Calculated results with some random noise added

HfO2 in P21/c, Nb_Hf–V_Hf complex in the -3 charge state, monoclinic / approximate HSE06 / migration barrier (along [0 0 1]): 3.43 eV